{"formula": "orthorhombic NiNaPO4", "sg": "No. 74", "xc": "ML-r2SCAN", "heat of formation [eV atom⁻¹]": -2.1}
{"formula": "amorphous Al-Nb-O (cation ratio Al:Nb = 78:22)", "xc": "ML-r2SCAN with HSE06's shift", "remark": "a learned potential made the glass; this method failed a lab check", "estimated optical band gap (Tauc) [eV]": 4.4}